| crystal | symmetry | system | theory | result |
|---|---|---|---|---|
| NiSc₅Zn₂ | I4/mmm, no. 139 | - | ML-DFT-r2SCAN | square root of the mean-square Fermi velocity 2.80 ×10⁵ m/s |
| Al₈Pd₃Y | R3m, no. 160 | - | ML-DFT-r2SCAN | lowest plasma frequency ω_p 2.64 eV |
| AgAlGeTe4 | C2 | - | ML-r2SCAN+rVV10 and r2SCAN | effective LO phonon energy ħω_LO 22.0 meV |
| H₂Hg₃S₂ | I2₁3, no. 199 | - | ML-r2SCAN+rVV10 | phonon free energy at 50 K 71.9 meV per atom |
| Ba₄GaRhY₄ | C2/m, no. 12 | - | ML-DFT-r2SCAN | CIE L* 75.6 |
| Si8RuPt7N8 | R-3 | - | ML-DFT-r2SCAN | electronic density of states at the Fermi level N(E_F) 0.128 per eV per atom |
| La4As2TeSe | Imma | - | ML-r2SCAN+rVV10 | imaginary part of the dielectric constant due to interband transitions at 1.5 eV 0.69 |
| CaO₃Te | P2₁/c, no. 14 | - | ML-r2SCAN+U | phonon free energy at 600 K -76 meV per atom |
| Zr4Fe2Cu4Ni5Rh | Immm | - | ML-DFT-r2SCAN | spin polarization ratio at the Fermi energy (absolute value) 1.2 % |
| KI(100) on top of Lu₂O₃(100), coincidence cell 2 | - | - | ML-r2SCAN+rVV10 with HSE06 band edges | conduction-band offset (film minus the substrate) -0.56 eV |
| CuNb₂Se₆ | C2/m, no. 12 | - | ML-r2SCAN+rVV10 | volume 21.7 Å3/atom |
| Cd₂HgS₃ | Cmc2₁, no. 36 | - | ML-r2SCAN+rVV10 | κ_ph,min 0.452 W/mK |
| NaCl | Cmcm | - | ML-r2SCAN+rVV10 and r2SCAN | frequency ω of the strongest infrared-active mode 175 cm⁻¹ |
| O₄Ra₂Sn | R-3m, no. 166 | at T = 300 K | ML-DFT-r2SCAN | κ-weighted median phonon speed 2.18 km/s |
| Ir₄Mo₃Ni | I4/mmm, no. 139 | - | ML-DFT-r2SCAN | ρλ along the worst axis 18.7 ×10⁻¹⁶ Ω m² |
| Pa2PO6 | P-1 | - | ML-rev-vdW-DF2 | mass per unit volume 8.13 g/cm^3 |